Surrogate-model predictions for real and hypothetical materials (not simulated directly)

Calculations on orthorhombic BaGeO<sub>4</sub>Pb in P2<sub>1</sub>2<sub>1</sub>2<sub>1</sub>, #19 (300 K) with ML-DFT-r2SCAN yield an isotopically pure lattice thermal conductivity of 1.2 W/(m K).
With ML-r²SCAN+U, we obtain for tetragonal B<sub>2</sub>CoGa<sub>4</sub>O<sub>12</sub>Ti in I4/mmm, #139 (300 K) an isotopically pure lattice thermal conductivity of 9 W/(m K).
Calculations on monoclinic As<sub>3</sub>GaGeZn in Cm, #8 (300 K) with ML-r²SCAN+rVV10 yield an isotopically pure lattice thermal conductivity of 22 W/(m K).
With ML-DFT-r2SCAN, we obtain for monoclinic copper germanium sulfide in Cc, #9 (300 K) an isotopically pure lattice thermal conductivity of 6 W/(m K).
With ML-r²SCAN+rVV10, we obtain for orthorhombic Se<sub>2</sub>TeZn<sub>3</sub> in Cmc2<sub>1</sub>, #36 (temperature: 300) a mean lattice thermal conductivity with one isotope of each element at 300 K by the Boltzmann equation in r2SCAN of 12 W/(m K).
Calculations on CaHgZr2O6 in R3 (temperature: 300) with ML-DFT-r2SCAN yield a mean lattice thermal conductivity with one isotope of each element at 300 K by the Boltzmann equation in r2SCAN of 4 W/(m K).
Calculations on trigonal BaIO<sub>6</sub>Y in P312, #149 (300 K) with ML-DFT-r2SCAN yield an isotopically pure lattice thermal conductivity of 4 W/(m K).
Calculations on tetragonal Al<sub>2</sub>OSe in P-4m2, #115 with ML-DFT-r2SCAN yield a mean lattice thermal conductivity with one isotope of each element at 300 K by the Boltzmann equation in r2SCAN of 16 W/(m K).
Calculations on Li4TiZn2PtO8 in Pmn21 (at 300 K) with ML-DFT-r2SCAN yield an isotopically pure lattice thermal conductivity of 11 W/(m K).
With ML-DFT-r2SCAN, we obtain for rhombohedral scandium borate in R-3c, #167 (temperature: 300) a mean lattice thermal conductivity with one isotope of each element at 300 K by the Boltzmann equation in r2SCAN of 17 W/(m K).
Calculations on hexagonal BaBe<sub>2</sub>Mn<sub>3</sub>O<sub>2</sub>S<sub>4</sub> in P6<sub>3</sub>mc, #186 (temperature: 300) with ML-r²SCAN+rVV10 yield a mean lattice thermal conductivity with one isotope of each element at 300 K by the Boltzmann equation in r2SCAN of 3.1 W/(m K).
Calculations on orthorhombic CuO<sub>5</sub>Sr<sub>4</sub> in Pmmn, #59 with ML-DFT-r2SCAN yield a mean lattice thermal conductivity with one isotope of each element at 300 K by the Boltzmann equation in r2SCAN of 6 W/(m K).
Calculations on triclinic Al<sub>6</sub>O<sub>12</sub>W in P1, #1 with ML-DFT-r2SCAN yield a mean lattice thermal conductivity with one isotope of each element at 300 K by the Boltzmann equation in r2SCAN of 10 W/(m K).
With ML-r²SCAN+U, we obtain for monoclinic CO<sub>6</sub>Se<sub>2</sub> in P2<sub>1</sub>/c, #14 (300 K) an isotopically pure lattice thermal conductivity of 2.7 W/(m K).
Calculations on melilite-type Be<sub>2</sub>Er<sub>2</sub>GeO<sub>7</sub> (300 K) with ML-DFT-r2SCAN yield an isotopically pure lattice thermal conductivity of 4 W/(m K).
Calculations on Sr3GeW3N6O in P63/mmc with ML-DFT-r2SCAN yield a mean lattice thermal conductivity with one isotope of each element at 300 K by the Boltzmann equation in r2SCAN of 14 W/(m K).